# Machine-learning estimates for possibly hypothetical materials

Q: What does ML-r2SCAN give for orthorhombic Ba$_2$Ir$_4$Ga$_5$ (Cmcm)?
A: The elastic shear modulus is 43.3 GPa.